# Output of a DFT surrogate (not simulated directly)

- Ra₂Pa₂S₇ (space group No. 63): ML-r²SCAN predicted bandgap 1.27 eV
- Rb3MnBPt9 (space group Cmm2): ML-r²SCAN predicted bandgap 0.00 eV